Compound, Space group, Functional, Bulk modulus [GPa]
monoclinic Zr₈CO₃, "C2/m, no. 12", ML-GGA-PBEsol, 159